Calculated results with some random noise added

crystal & space group & case & method & remark & result \\
\hline
beta-Si₃N₄ & P6₃/m & interstitial O next to interstitial O (Oᵢ–Oᵢ) & approximate HSE06 & O_i–O_i can rearrange into a lower defect & transition level above valence band (0/-1) 1.71 eV \\
monoclinic ordered Hf₀.₅Zr₀.₅O₂ & Pc & Si on the Hf site next to C on the O site (Si_Hf–C_O), ordered mixed crystal & approximate HSE06 & - & transition level above valence band (+4/+2) 3.41 eV \\
m-HfO₂ & - & missing O atom next to Lu on the Hf site (v_O–Lu_Hf) & approximate HSE06 & - & transition level above valence band (0/-1) 4.13 eV \\
2H-AlN & - & Ga on the Al site next to B on the Al site (Ga_Al–B_Al) & approximate HSE06 & - & transition level above valence band (+1/0) 0.52 eV \\
β-Ga₂O₃ & C2/m & Ca on the Ga site next to C on the O site (Ca_Ga–C_O) & approximate HSE06 & - & transition level above valence band (0/-2) 3.79 eV \\
monoclinic ZrO₂ & - & missing O atom next to Sr on the Zr site (v_O–Sr_Zr) & approximate HSE06 & at or just beyond a band edge in HSE06 & transition level above valence band (-2/-3) 5.07 eV \\
rocksalt MgO & - & B on the Mg site next to Al on the Mg site (B_Mg–Al_Mg) & approximate HSE06 & Al_Mg–B_Mg(-1) has rearranged away from the named sites; Al_Mg–B_Mg(-3) can rearrange into a lower defect; Al_Mg–B_Mg(-3) has rearranged away from the named sites; the host may rearrange around Al_Mg–B_Mg(-3); some electrons of Al_Mg–B_Mg(-3) may be the host's own; Al_Mg–B_Mg can rearrange into a lower defect & transition level above valence band (-1/-3) 6.24 eV \\
bixbyite In₂O₃ & Ia-3 & missing O atom next to a missing In atom (v_O–v_In) & approximate HSE06 & the host may rearrange around v_In–v_O(+2) & transition level above valence band (+2/-1) 1.54 eV \\
4H-SiC & P6₃mc & interstitial H next to a missing Si atom (Hᵢ–v_Si) & approximate HSE06 & v_Si–H_i can rearrange into a lower defect & transition level above valence band (-2/-3) 2.78 eV \\
cubic Y₂O₃ & - & Hf on the Y site next to Hf on the Y site (Hf_Y–Hf_Y) & approximate HSE06 & at or just beyond a band edge in HSE06 & transition level above valence band (-1/-2) 5.9 eV \\
α-Al₂O₃ & R-3c & F on the O site (F_O) & approximate HSE06 & - & transition level above valence band (+1/-1) 7.29 eV \\
2H-WSe2 & P63/mmc & O on Se's site next to Ta on W's site & approximate HSE06 & - & transition level above valence band (0/-1) 0.09 eV \\
hexagonal La₂O₃ & - & C on the La site (C_La) & approximate HSE06 & C_La can rearrange into a lower defect; the host may rearrange around C_La(+3) & transition level above valence band (+4/+3) 0.45 eV \\
cubic C & Fd-3m & substitutional Be atom next to a substitutional Al atom (Be_C–Al_C) & approximate HSE06 & - & transition level above valence band (0/-1) 0.83 eV \\